Estimated by a model fitted to DFT

ML-HSE06 gives C on N's site next to Sn on Al's site in wurtzite AlN (space group P63mc) an association energy (Fermi level at the conduction band minimum, positive means attraction) of -0.07 eV.